Estimates, from a fitted model

# ML-estimated fundamental gap [electron-volts]; ML-estimated Debye temperature [K]
BaCs2GeSe4: 2.7 141
Co4Sb2I3: 1.3 166
Co3P2S8: 1.9 278
B12Ba: 1.2 1016
Rb0.85Cs0.15PrO2: 4.3 302
Sr0.7Ba0.3Ga2Se4 [Cccm]: 2.9 214
Ba2EuSnS4: 1.9 229
Nd4TaClO8 [Pna21]: 4.1 374
CsTa3S2CuO13: 2.7 311
Fe0.3Mn0.7S [Fm-3m]: 1.6 312
TlRhO2: 1.0 249
RhI0.9Br2.1: 1.4 144
BaLa2Be2O6: 5.5 417
Zn5Co4O11: 1.9 456
NaInS0.48Se1.52: 2.6 232
YH6SO2F3: 5.6 327
La2BiCu0.95Ag0.05S5: 1.4 266
Li2CdGeO3.6Se0.4 [Pmn21]: 3.4 390
Sr5(Bi7O13)2: 2.8 223
MnZnGe1.8Pt0.2N4: 2.3 505
NiGa2S3.98Se0.02 [P-3m1]: 1.5 277
Sr0.8Ba0.2CdGeO4: 3.8 346
Ba2MnAg1.86Se1.94S0.06O2: 1.2 214
Cu0.645Ga0.615Ge0.3762Si0.0038S2: 2.3 326
Cs2HfBr6: 4.2 122
Gd2Se2.25Te0.75: 1.4 210
Ga1.93Co0.07O3 [R-3c]: 4.3 596
PtBrN: 1.5 172
MnIn2PbO5: 1.9 323
Cs0.15Rb0.85Ag2As3Se6: 1.7 157
CuAl0.84In0.16S2: 3.0 353
SrCs4As2: 1.0 120